largely disordered BaLa in contact with a-ZrO2 by ML-DFT (r2SCAN) (remark: a learned potential made the glass; this method failed a lab check) → effective work function (EWF) 3.51 eV
monoclinic Ba3LiO6 (P2_1/c) by ML-DFT (r2SCAN) → Drude plasma energy ħΩ_p 0.92 eV